Rough figures, taken from calculations and perturbed at random

compound  system  method  transition level above valence band (-1/-2) [eV]
theta-alumina  V_{Al}  approximate HSE06  1.87